Surrogate-model predictions

| Compound | Symmetry | Case | Method | Remark | Result |
|---|---|---|---|---|---|
| β-Si3N4 | - | extra Na atom between lattice sites next to a vacancy on the N sublattice | ML-predicted HSE06 | - | association energy for v_N(+1) + Na_i(+1) → v_N–Na_i(+2) -0.13 eV |
| zinc-blende InP | - | Ga on P's site next to La on In's site | surrogate HSE06 | shallow levels aren't counted | transition level for -1/-2 relative to the VBM 1.24 eV |
| wurtzite ZnO | - | nearest-neighbor pair of a H_i interstitial and Y on the Zn site | ML-predicted HSE06 | shallow levels aren't counted | +2/0 level, VBM-referenced 2.45 eV |
| bixbyite In2O3 | - | Ga on In's site next to interstitial Co | estimated HSE06 | - | binding energy with pair and constituents neutral 0.29 eV |
| silicon | - | Cu interstitial adjacent to O on the Si sublattice | ML-HSE06 | shallow levels aren't counted | position of the 0/-1 level above the VBM 0.92 eV |
| rock-salt MgO | - | Be on Mg's site next to C on O's site | ML-predicted HSE06 | shallow levels aren't counted | -1/-2 level relative to the VBM 4.3 eV |
| α-quartz SiO2 | P3221 | nearest-neighbor pair of substitutional Sn on the Si sublattice and I at an O site | surrogate HSE06 | - | neutral complex dissociation energy 1.93 eV |
| cuprite Cu2O | - | nearest-neighbor pair of an extra, interstitial carbon atom and a magnesium atom occupying a copper site | ML-HSE06 | - | charge-conserving binding energy for Mg_Cu(0) + C_i(-1) → Mg_Cu–C_i(-1) 1.64 eV |